compound  symmetry  case  functional  ionization energy [eV]
Rb5Gd2Y3O10  C2/m  (151) surface  ML-r2SCAN+rVV10  3.5